Machine-learning estimates, not calculations

With ML-r2SCAN+rVV10, we obtain for the Zn2SnO4(001) [Imma] [spinel (100)]/InGaAs2(100) [P-4m2] [zincblende (110)] interface an interfacial work of separation of 1.25 J m⁻².
Calculations on the Nb2Se3(10-1) [P2_1/m]/MgRh2O4(110) [Fd-3m] interface with ML-r2SCAN+rVV10 (remark: this method failed a lab check: work of separation) yield an interfacial work of separation of 1.42 J m⁻².
With ML-r2SCAN+rVV10, we obtain for the SrZn2P2(0001) [P-3m1]/KErS2(0001) [R-3m] interface an interfacial work of separation of 0.34 J m⁻².
With ML-r2SCAN+rVV10, we obtain for the Ta3AlC2(0001) [P6_3/mmc]/ZnCN2(110) [I-42d] interface (remark: this method failed a lab check: work of separation) an interfacial work of separation of 1.56 J m⁻².
Calculations on Fm-3m TiC(100) on Pm-3m HoMg(100) with ML-r2SCAN+rVV10 yield an interfacial work of separation of 2.45 J m⁻².
Calculations on Fm-3m Th(100) on P-3m1 HfTe2(0001) with ML-r2SCAN+rVV10 yield an interfacial work of separation of 1.55 J m⁻².
With ML-r2SCAN+rVV10, we obtain for the PdSi(011) [Pnma]/Hf(10-11) [P6_3/mmc] interface an interfacial work of separation of 3.68 J m⁻².
Calculations on the Pd4Se(100) [P-42_1c]/SrRuO3(100) [Pnma] interface with ML-r2SCAN+rVV10 yield an interfacial work of separation of 2.06 J m⁻².
With ML-r2SCAN+rVV10, we obtain for the VP(10-10) [P6_3/mmc]/BaMoO3(100) [Pm-3m] interface an interfacial work of separation of 1.64 J m⁻².
Calculations on Cmcm ZrSi(010) on P63/mmc CuS(0001) with ML-r2SCAN+rVV10 yield an interfacial work of separation of 1.57 J m⁻².
With ML-r2SCAN+rVV10, we obtain for Pnma NdRhO3(100) on Fddd Sc2Se3(001) an interfacial work of separation of 1.74 J m⁻².
With ML-r2SCAN+rVV10, we obtain for the TiTc(111) [Pm-3m]/YOF(0001) [R-3m] interface (remark: this method failed a lab check: work of separation) an interfacial work of separation of 0.74 J m⁻².